Estimated by a model fitted to DFT

| crystal | functional | remark | result |
|---|---|---|---|
| L21 Co2FeAl(100)/rock-salt NdSb(100) junction | ML-predicted r2SCAN+rVV10 | - | interface separation energy 2.4 J m-2 |
| rhombohedral HgIn(10-14)/monoclinic CoGe(001) junction | ML-predicted r2SCAN+rVV10 | - | interface separation energy 2.4 J m-2 |
| Pm-3m TiIr3(111) on Pm-3m TaIr3(100) | ML-predicted r2SCAN+rVV10 | - | interface separation energy 6 J m-2 |
| hexagonal Nd(0001)/B2 TiTc(100) junction | ML-predicted r2SCAN+rVV10 | - | interface separation energy 3.8 J m-2 |
| Cu(111) on YPO4(100) (zircon structure) | ML-predicted r2SCAN+rVV10 | this method failed a lab check: a work of adhesion's change between two substrates | work of interfacial separation per unit area 0.8 J m-2 |
| rhombohedral RbLaS2(0001)/trigonal MgCl2(0001) junction | ML-predicted r2SCAN+rVV10 | - | interface separation energy 0.1 J m-2 |
| P63/mmc Be(0001) on Pm-3m TiIr3(100) | ML-predicted r2SCAN+rVV10 | - | interface separation energy 5.2 J m-2 |
| anatase-type TiO2(101)/Ru(0001) interface | ML-predicted r2SCAN+rVV10 | this method failed a lab check: a work of adhesion's change between two substrates | work of interfacial separation per unit area 1.4 J m-2 |